P4/nmm PrOBr(001) on P-3m1 SrMg2Bi2(0001) | ML-r2SCAN+rVV10 with HSE06 band edges (remark: 4f levels left out) | valence-band offset (PrOBr minus SrMg$_2$Bi$_2$): -4.61 eV
P212121 BeO2H2(001) on Immm VC(101) | ML-r2SCAN+rVV10 with HSE06 band edges | valence-band offset (BeO$_2$H$_2$ minus VC): -4.01 eV
Fm-3m LiF(100) on Fm-3m MgSe(100) | ML-r2SCAN+rVV10 with HSE06 band edges | valence-band offset (LiF minus MgSe): -5.64 eV
film of hafnium oxide (110) (Fm$\bar{3}$m) on bismuth orthosilicate (110) (I$\bar{4}$3d) | ML-r2SCAN+rVV10 with HSE06 band edges | valence-band offset (HfO$_2$ minus Bi$_4$Si$_3$O$_{12}$): -0.09 eV
Fm-3m NaH(100) on Fd-3m Si(111), fit 3 | ML-r2SCAN+rVV10 with HSE06 band edges | valence-band offset (NaH minus Si): -2.13 eV
film of aluminum fluoride (10$\bar{1}$4) (R$\bar{3}$c) on silicon(100) (Fd$\bar{3}$m) | ML-r2SCAN+rVV10 with HSE06 band edges | valence-band offset (AlF$_3$ minus Si): -7.14 eV
film of gallium phosphide (110) (F$\bar{4}$3m) on SrGeTeO$_6$(0001) (P312) | ML-r2SCAN+rVV10 with HSE06 band edges | valence-band offset (GaP minus SrGeTeO$_6$): 0.22 eV
film of molybdenum disulfide (0001) (P6$_3$/mmc) on CuNbO$_3$(110) (C2/m) | ML-r2SCAN+rVV10 with HSE06 band edges | valence-band offset (MoS$_2$ minus CuNbO$_3$): 0.85 eV